{"formula": "amorphous Ta85Y10La5 oxynitride with 32% N", "xc": "ML-r²SCAN", "remark": "a learned potential made the glass", "formation energy [eV/atom]": -2.3}